These calculated values have been blurred a little, so none is exact

* monoclinic HfO<sub>2</sub> (P2<sub>1</sub>/c, No. 14), complex formed by a sulfur dopant on an oxygen site and a lutetium dopant on a hafnium site: approximate hybrid DFT (HSE06) (remark: Lu_Hf–S_O(+7) may not be converged; S_O(+8) may not be converged; a level of Lu_Hf–S_O may be missing) binding energy (positive if they attract) (Lu_Hf(-1) + S_O(+8) → Lu_Hf–S_O(+7)) 2.52 eV